These calculated values have been blurred a little, so none is exact.

Our approximate DFT-HSE06 estimate of the interfacial segregation energy relative to bulk GaN for Sc in place of Al or Ga at the interface of Al0.25Ga0.75N on GaN(0001) (2.85×10¹⁴ per cm²) is about -0.08 eV.
Note that the approximate r²SCAN+rVV10 with HSE06 band edges conduction band offset (Bi2Se3 relative to SnSe2) for the R-3m Bi2Se3(0001)/P-3m1 SnSe2(0001) heterojunction is -0.6 eV.
Evaluating the energy of the lowest-lying structure found with net charge +1 and pair distance 4.26 Å, referenced to the closest pair for an In atom occupying a Sn lattice site neighboring a vacancy on the O sublattice in cassiterite (SnO2) with approximate DFT-r2SCAN gives 0.68 eV.
Within the approximate DFT-r2SCAN approximation, the change in the band offsets of In0.25Ga0.75N relative to GaN for Cl as an interstitial at the interface of In0.25Ga0.75N on GaN(0001) (2.85×10¹⁴ per cm²) takes the value 0.94 eV.
Within approximate HSE06 (VASP, unrelaxed, k points: 4), the segregation energy relative to the bulk for the P dopant occupying void site 2, surrounded by 3 Ti and 5 Si atoms, in the film of amorphous-Ti0.50Si0.50-on-Si contact sample 23 comes to about 1.91 eV.
Next is a N atom occupying an O lattice site neighboring a Ta atom occupying a Sn lattice site in rutile SnO2 (No. 136), where approximate DFT-HSE06 puts the metastable Ec − ε(3+/4+) at 2.2 eV.
In approximate r²SCAN (VASP, relaxed), the change in electron Schottky barrier height associated with the boron dopant occupying void site 1, next to 2 Ti and 1 Ge atoms, in the amorphous layer of a-Ti0.50(Si,Ge)0.50/Si0.5Ge0.5 contact sample 2 is 0.0 eV.
